Estimated by a model fitted to DFT

crystal & symmetry & system & functional & remark & result \\
\hline
Hf0.5Zr0.5O2 in hafnia's polar orthorhombic form, with Hf and Zr in alternate (001) planes & - & K_i-Mn_i complex & ML-HSE06 & shallow levels aren't counted & transition level below conduction band (0/-2) 0.29 eV \\
beta-Ga2O3 & - & complex of substitutional Cd on the Ga sublattice and a Cl_i interstitial & ML-estimated HSE06 & shallow levels aren't counted & ε(+1/0) measured down from the conduction band edge 3.57 eV \\
wurtzite GaN & - & Ag_Ga-Mg_Ga complex & ML-predicted HSE06 & shallow levels aren't counted & distance of the -1/-2 level below the conduction band 1.88 eV \\
bulk 2H-MoS2 & - & Ba_Mo-P_S complex & ML-HSE06 & shallow levels aren't counted & ε(+1/0) measured down from the conduction band edge 1.28 eV \\
θ-Al2O3 & - & S on O's site next to interstitial Mn & ML-estimated HSE06 & shallow levels aren't counted & charge transition level (+5/+3) below the conduction band minimum 6.53 eV \\
zircon-type HfSiO4 & - & complex of Cd substituting for Si and In substituting for Hf & ML-predicted HSE06 & shallow levels aren't counted & +1/0 transition level relative to the CBM (downward) 6.86 eV \\
SiGe, ordered as zinc blende (the real alloy is random) & - & Be on Ge's site next to O on Ge's site & estimated HSE06 & shallow levels aren't counted & energy of the 0/-1 transition below the conduction band bottom 0.31 eV \\
bulk hexagonal BN & - & nearest-neighbour pair of C at a site normally held by N and the Se_N substitutional defect & estimated HSE06 & shallow levels aren't counted & +1/0 level below the conduction band minimum 4.23 eV \\
cubic In2O3 & - & nearest-neighbour pair of a single Ag atom replacing In and one Mo atom in place of a host In atom & ML-predicted HSE06 & shallow levels aren't counted & energy of the +1/0 transition below the conduction band bottom 0.25 eV \\
4H-SiC & - & nearest-neighbor pair of a Ni_i interstitial and Sb on the C site & ML-HSE06 & shallow levels aren't counted & E_C − ε(+1/0) 0.67 eV \\
bixbyite Y2O3 & - & nearest-neighbour pair of the O_i defect and Be substituting for Y & ML-HSE06 & shallow levels aren't counted & 0/-1 thermodynamic level below the CBM 4.02 eV \\
hexagonal La2O3 & - & Mo occupying one La site adjacent to a single N atom replacing O & ML-HSE06 & shallow levels aren't counted & +1/0 transition level relative to the CBM (downward) 2.49 eV \\
monoclinic HfO2 & P21/c & Re on Hf's site next to interstitial Fe & ML-estimated HSE06 & shallow levels aren't counted & depth of the +5/+4 level below the CBM 4.24 eV \\
wurtzite ZnO & P63mc & Sn atom occupying a Zn site next to a Zn_i interstitial & ML-HSE06 & shallow levels aren't counted & ε(+4/+2) measured down from the conduction band edge 1.08 eV \\
rock-salt MgO & - & complex of Al in place of one Mg atom and C at a Mg site & ML-estimated HSE06 & shallow levels aren't counted & depth of the -3/-4 level below the CBM 0.19 eV \\
rhombohedral LaAlO3 & R-3c & Be on Al's site next to Mo on Al's site & surrogate HSE06 & shallow levels aren't counted & distance of the 0/-1 level below the conduction band 1.18 eV \\